Estimated by a model fitted to DFT

Within ML-estimated HSE06, the 1NN complex of Mn occupying one Hf site with Lu substituting for Hf in monoclinic HfO2 is found to have a complex binding energy for total charge +1 of 0.62 eV. A nearest-neighbor pair of a fluorine atom at an interstitial site and substitutional zinc on the aluminum sublattice in alpha-Al2O3 (space group R-3c) was studied in surrogate HSE06, where its charge-conserving binding energy for Zn_Al(-1) + F_i(-1) → Zn_Al–F_i(-2) equals -0.23 eV. The Ga monovacancy as a nearest neighbour of the Ga vacancy in hexagonal GaN was studied in surrogate HSE06, where its energy gain upon v_Ga(0) + v_Ga(+1) → v_Ga–v_Ga(+1) equals 1 eV. Chlorine in place of one carbon atom paired with scandium substituting for silicon in 4H-SiC (space group P63mc) was studied in estimated HSE06, where its binding energy (positive if they attract) (Cl_C(+2) + Sc_Si(-1) → Cl_C–Sc_Si(+1)) equals 1.81 eV. The nearest-neighbour pair of the Ti_In substitutional defect and S at a site normally held by O in bixbyite In2O3 (space group Ia-3) was studied in ML-HSE06, where its complex binding energy, S_O(+4) + Ti_In(+1) → S_O–Ti_In(+5) equals -0.59 eV. An interstitial F atom in the first coordination shell of one Cr atom in an interstitial position in monoclinic ZrO2 was studied in surrogate HSE06, where its energy lowering upon pairing, Cr_i(+1) + F_i(-1) → Cr_i–F_i(0) equals 0.48 eV. Within estimated HSE06, a complex of the Ta_Ga substitutional defect and the Sn_Ga substitutional defect at nearest-neighbour separation in β-Ga2O3 (space group C2/m) is found to have a stabilization energy of the pair in Sn_Ga(+1) + Ta_Ga(0) → Sn_Ga–Ta_Ga(+1) of 0.04 eV.